These calculated values have been blurred a little, so none is exact

{"compound": "wurtzite ZnO", "system": "sodium at a zinc site beside chlorine in place of one oxygen atom", "method": "approximate HSE06", "remark": "a level of Na_Zn may be missing", "complex binding energy, Cl_O(+1) + Na_Zn(-1) → Cl_O–Na_Zn(0) [eV]": 0.99}
{"compound": "zinc-blende SiGe", "space_group": "F-43m", "system": "As_Si-F_i complex, an ordered alloy", "method": "approximate HSE06", "remark": "F_i can rearrange into a lower defect", "binding energy of the complex formed via As_Si(+1) + F_i(-1) → As_Si–F_i(0) [eV]": 0.19}
{"compound": "monoclinic ZrO2", "system": "Sr on Zr's site next to interstitial F", "method": "approximate HSE06", "remark": "Sr_Zr–F_i can rearrange into a lower defect; F_i can rearrange into a lower defect", "pair binding energy at total charge -3 [eV]": 0.48}
{"compound": "bixbyite Y2O3", "system": "Hf at a site normally held by Y as a nearest neighbour of the Zr_Y substitutional defect", "method": "approximate HSE06", "pair binding energy at total charge +2 [eV]": -0.41}
{"compound": "bulk 2H-WS2", "system": "O_S-H_i complex", "method": "approximate HSE06", "binding energy (positive if they attract) (Fermi level at the conduction band's bottom) [eV]": 0.04}
{"compound": "4H-SiC", "system": "first-neighbour pair formed by C on the Si sublattice and O occupying one C site", "method": "approximate HSE06", "pair binding energy (C_Si(0) + O_C(+2) → C_Si–O_C(+2)) [eV]": 1.26}
{"compound": "wurtzite AlN", "system": "single Sc atom replacing Al with C at a site normally held by N as its nearest neighbour", "method": "approximate HSE06", "remark": "C_N–Sc_Al(+4) may not be converged; C_N(+4) may not be converged", "pair binding energy (C_N(+4) + Sc_Al(0) → C_N–Sc_Al(+4)) [eV]": 0.56}
{"compound": "β-Ga2O3", "system": "Ca on the Ga site next to N replacing an O atom", "method": "approximate HSE06", "charge-neutral pair binding energy [eV]": 0.12}
{"compound": "polar orthorhombic HfO2", "system": "Y in place of one Hf atom beside Mg replacing a Hf atom", "method": "approximate HSE06", "remark": "the host may rearrange around Mg_Hf(0)", "binding energy for all-neutral constituents [eV]": 1.08}
{"compound": "BN", "space_group": "F-43m", "system": "O on N's site next to S on N's site", "method": "approximate HSE06", "binding energy (positive if they attract) (Fermi level at the conduction band's bottom) [eV]": 1.56}
{"compound": "bulk 2H-MoS2", "system": "substitutional O on the S sublattice paired with P on the S site", "method": "approximate HSE06", "binding energy of the -1 complex [eV]": -0.19}
{"compound": "α-quartz SiO2", "system": "extra, interstitial H atom beside Hf in place of one Si atom", "method": "approximate HSE06", "reaction energy gain for Hf_Si(0) + H_i(-1) → Hf_Si–H_i(-1) [eV]": 0.85}
{"compound": "α-Al2O3", "system": "C on Al's site next to Zn on Al's site", "method": "approximate HSE06", "complex binding energy with E_F at mid-gap [eV]": 0.93}
{"compound": "bixbyite In2O3", "space_group": "Ia-3", "system": "nearest-neighbor pair of a vacant In site and Zn at an In site", "method": "approximate HSE06", "remark": "Zn_In–v_In(-4) may not be converged", "energy lowering upon pairing, Zn_In(-1) + v_In(-3) → Zn_In–v_In(-4) [eV]": -0.9}
{"compound": "rutile SnO2", "space_group": "P42/mnm", "system": "F on O's site next to In on Sn's site", "method": "approximate HSE06", "neutral complex dissociation energy [eV]": 2.63}
{"compound": "Hf0.5Zr0.5O2 in hafnia's polar orthorhombic form, with Hf and Zr in alternate (001) planes", "system": "La_Zr substitutional defect paired with the F_O substitutional defect at nearest-neighbour distance", "method": "approximate HSE06", "energy gain upon F_O(+1) + La_Zr(-1) → F_O–La_Zr(0) [eV]": 0.66}
{"compound": "wurtzite GaN", "system": "Mn substituting for Ga directly beside an extra F atom between lattice sites", "method": "approximate HSE06", "remark": "Mn_Ga–F_i can rearrange into a lower defect; F_i can rearrange into a lower defect", "binding energy of the -2 complex [eV]": -0.22}
{"compound": "zinc-blende GaAs", "space_group": "F-43m", "system": "As_Ga-N_As pair", "method": "approximate HSE06", "binding energy when E_F lies at the conduction band's bottom [eV]": 1.11}
{"compound": "silicon", "system": "interstitial O next to Pt occupying one Si site", "method": "approximate HSE06", "stabilization energy of the pair in Pt_Si(-1) + O_i(0) → Pt_Si–O_i(-1) [eV]": 0.56}
{"compound": "hexagonal La2O3", "space_group": "P-3m1", "system": "nearest-neighbor pair of a V_La vacancy and a Ge atom occupying a La site", "method": "approximate HSE06", "remark": "the host may rearrange around Ge_La–v_La(-4); Ge_La–v_La(-4) may not be converged; Ge_La–v_La can rearrange into a lower defect", "binding energy (positive if they attract) (Ge_La(-1) + v_La(-3) → Ge_La–v_La(-4)) [eV]": 0}
{"compound": "germanium", "system": "Si_Ge-F_i pair", "method": "approximate HSE06", "binding energy (Fermi level at the valence band's top) [eV]": 0.29}
{"compound": "quartz-type GeO2", "system": "vacancy left by a missing O atom next to a single H interstitial", "method": "approximate HSE06", "remark": "the host may rearrange around H_i(-1)", "binding energy (positive if they attract) (v_O(0) + H_i(-1) → v_O–H_i(-1)) [eV]": 0.83}
{"compound": "orthorhombic Si2N2O", "system": "H_i defect as a nearest neighbour of the C-on-N substitution", "method": "approximate HSE06", "E_B (neutral) [eV]": 4.53}
{"compound": "cubic diamond (C)", "system": "nearest-neighbour configuration of a single N atom replacing C and the B_C substitutional defect", "method": "approximate HSE06", "binding energy when E_F lies at mid-gap [eV]": 2.61}